Estimates for ideal, clean interfaces

Calculations on Co2Si(101) [Pnma]/TaNi3(100) [Pmmn] with ML-estimated r²SCAN+rVV10 yield an interfacial work of separation of 4.91 J/m^2.
With ML-estimated r²SCAN+rVV10, we obtain for MoP(0001) [P-6m2]/Pa(110) [I4/mmm] an interfacial work of separation of 5.03 J/m^2.
With ML-estimated r²SCAN+rVV10, we obtain for V(110) [Im-3m]/NdAlO3(10-14) [R-3c] (remark: this method failed a lab check: work of separation) an interfacial work of separation of 2.69 J/m^2.
Calculations on the B-type pentoxide-structured Ta2O5(110)–Be(0001) interface with ML-estimated r²SCAN+rVV10 (remark: this method failed a lab check: a work of adhesion's change between two substrates) yield an interfacial work of separation of 1.07 J/m^2.
With ML-estimated r²SCAN+rVV10, we obtain for Ti8C5(01-12) [R-3m]/Cu2HgSiTe4(001) [I-42m] (remark: this method failed a lab check: work of separation) an interfacial work of separation of 2.01 J/m^2.
Calculations on Pm-3m Sc3InN(110) on I-42d CuInTe2(001) with ML-estimated r²SCAN+rVV10 (remark: this method failed a lab check: work of separation) yield an interfacial work of separation of 2.24 J/m^2.
Calculations on WTe2(001) [Pmn21]/Nb4N5(100) [I4/m] with ML-estimated r²SCAN+rVV10 yield an interfacial work of separation of 0.82 J/m^2.
Calculations on CuTe(001) [Pmmn]/InS(010) [Pnnm] with ML-estimated r²SCAN+rVV10 (remark: this method failed a lab check: work of separation) yield an interfacial work of separation of 0.26 J/m^2.
Calculations on Fm-3m NbN(100) on Fm-3m PbSe(110) with ML-estimated r²SCAN+rVV10 (remark: this method failed a lab check: work of separation) yield an interfacial work of separation of 1.06 J/m^2.
Calculations on Pnnm PtGe2(101) on I4/mmm NbPd3(112) with ML-estimated r²SCAN+rVV10 yield an interfacial work of separation of 2.92 J/m^2.
With ML-estimated r²SCAN+rVV10, we obtain for Pt3Sn(111) on YAlO3(010) (orthorhombic perovskite structure) (remark: this method failed a lab check: a work of adhesion's change between two substrates) an interfacial work of separation of 2.19 J/m^2.
Calculations on LuVO4(100) [I41/amd]/La2O2S(0001) [P-3m1] with ML-estimated r²SCAN+rVV10 yield an interfacial work of separation of 0.92 J/m^2.
With ML-estimated r²SCAN+rVV10, we obtain for ThN(100) [Fm-3m]/AuI(001) [P42/ncm] (remark: this method failed a lab check: work of separation) an interfacial work of separation of 1.08 J/m^2.
Calculations on HfRu(100) [Pm-3m]/Cu2CdSiTe4(001) [I-42m] with ML-estimated r²SCAN+rVV10 (remark: this method failed a lab check: work of separation) yield an interfacial work of separation of 2.48 J/m^2.
Calculations on Pm-3m PrHg(110) on C2/m TiO(20-1) with ML-estimated r²SCAN+rVV10 yield an interfacial work of separation of 1.78 J/m^2.
With ML-estimated r²SCAN+rVV10, we obtain for I4/m Ta4N5(001) on I4/mmm Ca4Sb2O(001) (remark: this method failed a lab check: work of separation) an interfacial work of separation of 1.66 J/m^2.
Calculations on NdGa2(10-12) [P6/mmm]/NdS(100) [Fm-3m] with ML-estimated r²SCAN+rVV10 yield an interfacial work of separation of 1.55 J/m^2.
With ML-estimated r²SCAN+rVV10, we obtain for Fddd TiSi2(001) on Pm-3m ScPd3(111) an interfacial work of separation of 3.71 J/m^2.
Calculations on TiTe2(0001) [P-3m1]/Cu6Sn5(100) [C2/c] with ML-estimated r²SCAN+rVV10 yield an interfacial work of separation of 0.6 J/m^2.
With ML-estimated r²SCAN+rVV10, we obtain for Sn(100) [I41/amd]/PtP2(110) [Pa-3] (remark: this method failed a lab check: work of separation) an interfacial work of separation of 1.73 J/m^2.
With ML-estimated r²SCAN+rVV10, we obtain for P42/mnm CoF2(100) on Fm-3m KBr(110) an interfacial work of separation of 0.66 J/m^2.
Calculations on Pb(001) on LaScO3(100) (orthorhombic perovskite structure) with ML-estimated r²SCAN+rVV10 (remark: this method failed a lab check: a work of adhesion's change between two substrates) yield an interfacial work of separation of 0.57 J/m^2.
Calculations on Co2B(211) [I4/mcm]/AgScO2(01-12) [R-3m] with ML-estimated r²SCAN+rVV10 (remark: this method failed a lab check: work of separation) yield an interfacial work of separation of 1.83 J/m^2.
Calculations on P63mc Ru7B3(11-20) on P-3m1 Co2AlSi2(11-20) with ML-estimated r²SCAN+rVV10 yield an interfacial work of separation of 4.5 J/m^2.